Surrogate-model predictions for known or invented materials

Task: estimate the ML-r²SCAN with HSE06 band edges result for Se_N in Sr₂BN₂F (Pnma, #62) (in the growth that favours it most) (remark: further charges may be stable).
Answer: formation energy ΔE_f with the Fermi level at the center of the bandgap 2.79 eV

Task: estimate the ML-DFT-r2SCAN result for Hf₃₀.₄Si₅.₉Sr₂.₇O₃₂.₃N₂₈.₇ glass (remark: a learned potential made the glass).
Answer: static k value 20.3

Q: What does ML-r²SCAN+rVV10 give for K2Cu2CeSe4 (C2/m)?
A: The hole effective mass is 1.39 m_0.

Q: What does ML-r²SCAN+rVV10 with HSE06 band edges give for the cubic Si(100)/rhombohedral GeSb₂Te₄(0001) interface?
A: The hole barrier from Si into GeSb₂Te₄ is -0.37 eV.

Q: What does ML-DFT-r2SCAN give for Al₃Si₄Ge₂Ru₆ (P3̄m1, #164)?
A: The mean linear CTE at 300 K is 8.6 10⁻⁶/K.

Q: What does ML-RPBE give for the (001) surface of ZnBi₃ intermetallic (P2₁/c, #14)?
A: The RPBE adsorption energy of CH₃ is 1.40 eV.

Q: What does ML-DFT-r2SCAN give for neutral v_Rh in Sc₂GaRh₅B₂ (scandium gallium rhodium boride) (P4/mbm, #127) (Rh-rich)?
A: The E_f is 2.51 eV.

Task: estimate the ML-DFT-r2SCAN result for SnPbSeS (I4̄m2, #119) (at 300 K).
Answer: lattice thermal conductivity κ_pure of isotopically pure material 1.04 W/(m·K)

Q: What does ML-DFT-HSE06 give for Fr₂PuF₆ (francium plutonium fluoride) (P3̄m1, #164)?
A: The ε_inf is 2.35.

Task: estimate the ML-r²SCAN+rVV10 result for Ba₂YS₃ (barium yttrium sulfide) (P3̄m1, #164).
Answer: formation energy from the elements -2.39 eV atom⁻¹

Q: What does ML-r²SCAN+rVV10 give for Ta-P-Ge-O glass (cation ratio Ta:P:Ge = 74:17:9) (remark: a learned potential made the glass)?
A: The material density is 6.25 g/cc.

Task: estimate the ML-r²SCAN with HSE06 band edges result for Ga_As in ZnGa₆SiAs₈ (F4̄3m, #216) (remark: further charges may be stable).
Answer: (0/−1) CTL above the VBM 0.39 eV